# Predictions of a model fitted to DFT for known or invented materials (not first-principles results)

With ML-r2SCAN meta-GGA, we obtain for H1 Mo8 Ni7 O32 (space group C2, monoclinic) a ferromagnetic stabilization energy relative to the lowest competing magnetic order of -2 meV per magnetic atom.
Calculations on Te1 Zn2 Zr1 (space group I4/mmm, tetragonal) with ML-r2SCAN meta-GGA yield a 650 nm reflectance of 47.3 %.
With ML-r2SCAN+rVV10, we obtain for a tetragonal LaOBr(001)/cubic ZnGa2O4(100) junction a minimum atom–atom distance between film and substrate of 2.38 angstrom.
With ML-r2SCAN+U, we obtain for Fe2 O4 W1 (space group C2/m, monoclinic) a minimum lattice thermal conductivity of 1.18 W/m-K.
With ML-r2SCAN+rVV10, we obtain for a cubic NdSe(100)/B2 NdHg(100) junction a work function of the film minus that of the substrate of -0.76 eV.
Calculations on Pu(NO2)3 (space group R3m) with ML-r2SCAN shifted to the HSE06 gap yield a refractive index n (λ → ∞) of 1.79.
Calculations on CaAu4Sn4 (space group P42/nmc) with ML-r2SCAN meta-GGA yield a L* value of 85.1.
Calculations on Na2VBr4 (space group Cmmm) with ML-r2SCAN+U+rVV10 yield an energy offset of the next same-spin conduction band of 0.12 eV.
Calculations on Cu1 Ge4 Pd2 (space group R-3m, rhombohedral) with ML-r2SCAN meta-GGA yield a N(E_F) of 0.364 per eV per atom.
Calculations on F5 Li1 O1 Se1 (space group P-1, triclinic) with ML-r2SCAN meta-GGA yield a calculated density of 3.15 g cm⁻³.
With ML-r2SCAN+rVV10 with HSE06 band edges, we obtain for half-Heusler NbFeSb(110) with a post-perovskite CaPtO3(110) overlayer an E_c(film) - E_c(substrate) of 1.47 eV.
Calculations on C14H24Pt2O18 (space group P-1, triclinic) with ML-r2SCAN+rVV10 yield an average elastic wave velocity v_m of 2.10 km s⁻¹.
With ML-r2SCAN+rVV10, we obtain for C5H10Cl2O2 (space group P2_1/c, monoclinic) a single-crystal elastic constant C11 of 19 GPa.
Calculations on F4 Ge1 Pd1(101) surface (space group I4/mcm, tetragonal) (from the bulk band edges) with ML-r2SCAN meta-GGA yield an electron affinity χ of 5.45 eV.
With ML-r2SCAN+U, we obtain for Bi4 Fe3 O12 Y1 (space group Im-3, cubic) a saturation magnetization of 0.001 T.
Calculations on Mg6Te5S (space group C2/m) with ML-r2SCAN meta-GGA yield a hole-polaron binding energy E_b of 51 meV.